Calculated results with some random noise added

* wurtzite AlN in P63mc, B on Al's site next to Hf on Al's site: approximate HSE06 (+/0) charge transition level above the VBM 4.78 eV
* wurtzite gallium nitride in #186, Fe$_{Ga}$–Ge$_{Ga}$ center: approximate HSE06 complex binding energy (Fe$_{Ga}$[0] + Ge$_{Ga}$[+] → (Fe$_{Ga}$–Ge$_{Ga}$)[+], positive = bound) -0.23 eV
* diamond cubic Si in Fd-3m, Al on Si's site next to Al on Si's site: approximate HSE06 complex binding energy (neutral pair from neutral constituents, positive = bound) 0.61 eV
* monoclinic HfO2 in P21/c, Ba on Hf's site next to Si on Hf's site: approximate HSE06 (remark: the host may rearrange around Ba_Hf–Si_Hf(0); the host may rearrange around Ba_Hf(0)) complex binding energy (neutral pair from neutral constituents, positive = bound) 1.83 eV
* indium oxide in #206, interstitial Zr (Zr$_{i}$) diffusion, bixbyite, +4 charge state: approximate HSE06 (remark: In r2SCAN a form with the displaced host atom further from the guest, or the host further rearranged, lies up to 0.8 eV below the lowest compact form; The lowest form's or the saddle's largest moves, in the smaller cell and then in HSE06, add up to over 0.8 Å, so HSE06's value is less sure) E$_{mig}$ for 3D diffusion 1.66 eV
* baddeleyite (zirconia), Mg$_{Zr}$–Mg$_{Zr}$ center: approximate HSE06 (remark: the host may rearrange around Mg_Zr–Mg_Zr(0)) complex binding energy (Mg$_{Zr}$[0] + Mg$_{Zr}$[0] → (Mg$_{Zr}$–Mg$_{Zr}$)[0], positive = bound) 1.48 eV
* β-gallium oxide, Hf$_{Ga}$–N$_{O}$ center: approximate HSE06 complex binding energy (Hf$_{Ga}$[+] + N$_{O}$[+] → (Hf$_{Ga}$–N$_{O}$)[2+], positive = bound) -0.09 eV
* rutile tin dioxide, Al$_{Sn}$–Al$_{Sn}$ center: approximate HSE06 complex binding energy (Al$_{Sn}$[-] + Al$_{Sn}$[-] → (Al$_{Sn}$–Al$_{Sn}$)[2-], positive = bound) -0.8 eV